Approximate values: calculated results with some random noise added.

The approximate r²SCAN+rVV10 work of separation per unit area for Fm-3m ThP(100) on Fm-3m Fe3Al(100) is about 2.60 J/m².
With exchange and correlation described by approximate r²SCAN with HSE06 band edges, the electron barrier height for a NiSi2 contact on 4H-SiC(000-1) (remark: this method failed its lab check) is 1.03 eV.
[approximate r²SCAN+rVV10 with HSE06 band edges] The conduction band lineup (PtTeSe measured from WTeSe) for PtTeSe on WTeSe is about -0.62 eV.
Approximate HSE06+SOC predicts the ΔE_seg (bulk reference) for Ga for Si in plane 3 (site 4, with 4 Si as neighbours) at a contact of amorphous Co0.50Si0.50 on Si, sample 3 to be -0.47 eV.
The value we adopt for the approximate DFT-r2SCAN minimum energy found with respect to the nearest pair for charge +2 and defect–defect distance 3.64 Å of S_N-Ti_Al in aluminum nitride is 0.0 eV.
If you need the association energy (energy cost of separating the pair) for neutral pair from neutral constituents for Ge on Al's site next to N on O's site in alpha-Al2O3 (R-3c), approximate DFT-HSE06 gives about 4.54 eV.
Approximate DFT-r2SCAN puts the metastable (2+/+) defect level above the top of the valence band for F_O-N_O in m-zirconium dioxide at about 1.07 eV.
If you need the barrier to migration in the [0 1 0] direction for Al_i diffusion in orthorhombic yttrium trifluoride (+3 charge state), approximate DFT-r2SCAN gives 2.49 eV.
The approximate DFT-r2SCAN data give the energy of segregation to the interface from within In0.5Al0.5P for scandium incorporated on aluminum, gallium or indium sites at the interface between In0.5Al0.5P and the In0.5Ga0.5P(001) substrate (incorporated dose: 0.78x10^14 at/cm2) as about -0.03 eV.
Next is diffusion of Ge-site Zr via Ge vacancies in rutile germania (-4 charge state), where approximate DFT-HSE06 puts the highest saddle-point energy for solute jumps at 3.11 eV.
